Compound; Theory; Remark; Hole barrier from the first layer into the second [eV]
In0.1875Al0.375Ga0.4375As/InGaAs (62.5% In), coherently strained to (001)-oriented InAs; ML-HSE06 + SOC; this method failed a lab check; -0.02
InGaAs (81.25% In)/Al0.25Ga0.75As0.0625Sb0.9375, coherently strained to (001)-oriented In0.25Ga0.75Sb; ML-HSE06 + SOC; this method failed a lab check; -0.32
Al0.1875Ga0.8125As0.625P0.375/GaAs0.5625P0.25Sb0.1875, coherently strained to (001)-oriented GaAs; ML-HSE06 + SOC; this method failed a lab check; -0.40
SiGe (93.75% Ge)/SiGe (25% Ge), coherently strained to (001)-oriented Si0.25Ge0.75; ML-HSE06 + SOC; this method failed a lab check; 0.47